tetragonal intermetallic CrMn₄Al₃ (space group P4/mmm) by ML-r2SCAN -> cohesive energy 3.60 eV/atom
orthorhombic intermetallic V₆AuSn (space group Amm2) by ML-r2SCAN -> unscreened plasma energy of free electrons 2.15 eV
rhombohedral intermetallic MgHf₃Rh₄ (space group R3̄m) by ML-r2SCAN -> reflectance (dip in reflectance) 33.4 %
hexagonal intermetallic Al₆NiSn₂ (space group P6̄2m) by ML-r2SCAN -> lowest plasmon 15.4 eV